Approximate values from a learned model for materials that may not exist (not calculations):

At the ML-DD-RSH-CAM level, interstitial O (O_i) in Mo1 Ni1 O56 Sc8 V7 W7 (P21) (remark: further charges may be stable) shows a transition level above valence band (0/-1) of 3.1 eV.
At the ML-HSE level, Mn on Sn's site in SnO2 (P42/mnm) (remark: further charges may be stable) shows a transition level above valence band (0/-1) of 2.4 eV.
According to ML-DD-RSH-CAM, N on O's site in CaSeO4 (I41/a) (remark: further charges may be stable) has a transition level above valence band (0/-1) of 4.7 eV.
According to ML-HSE, Sn on Sb's site in BiSb3O9 (P21/m) (remark: further charges may be stable) has a transition level above valence band (0/-1) of 0.6 eV.
At the ML-HSE level, interstitial H in Li2O (Fm-3m) (remark: further charges may be stable) shows a transition level above valence band (0/-1) of 4.4 eV.
According to ML-DD-RSH-CAM, a missing S atom (VS) in Ga2 S4 Sr1 (Fddd) (remark: further charges may be stable) has a transition level above valence band (0/-1) of 3.8 eV.
At the ML-HSE level, interstitial N (N_i) in C1 Mo1 N1 S1 (P63mc) (remark: further charges may be stable) shows a transition level above valence band (0/-1) of 0.9 eV.
According to ML-r2SCAN with HSE06 band edges, a Mg-for-In substitution (MgIn) in In1 La1 O3 (Pnma) (remark: further charges may be stable) has a transition level above valence band (0/-1) of 0.6 eV.
At the ML-HSE level, Li on Ca's site in Ca3Al2N4 (C2/c) (remark: further charges may be stable) shows a transition level above valence band (0/-1) of 0.3 eV.
At the ML-r2SCAN with HSE06 band edges level, a N-for-As substitution (NAs) in As2 O6 Sr1 (C2/c) (remark: further charges may be stable) shows a transition level above valence band (0/-1) of 3.0 eV.
At the ML-r2SCAN with HSE06 band edges level, Cs on Ba's site in Ba3Nb2O2(PO4)4 (P-1) (remark: further charges may be stable) shows a transition level above valence band (0/-1) of 1.5 eV.
At the ML-HSE level, a missing In atom (VIn) in F3 In1 (R-3c) (remark: further charges may be stable) shows a transition level above valence band (0/-1) of 2.8 eV.
According to ML-DD-RSH-CAM, a C-for-As substitution (CAs) in Ag1 As2 Ga3 S2 (P-4m2) (remark: further charges may be stable) has a transition level above valence band (0/-1) of 0.1 eV.
At the ML-HSE level, a F-for-S substitution (FS) in Ag1 Bi1 S2 (P2/m) (remark: further charges may be stable) shows a transition level above valence band (0/-1) of 1.2 eV.
According to ML-HSE, a C-for-Bi substitution (CBi) in Ba2 Bi2 Mg1 (Cmc21) (remark: further charges may be stable) has a transition level above valence band (0/-1) of 0.5 eV.
At the ML-r2SCAN with HSE06 band edges level, Mg on Al's site in AgAlSe2 (I-42d) (remark: further charges may be stable) shows a transition level above valence band (0/-1) of 0.2 eV.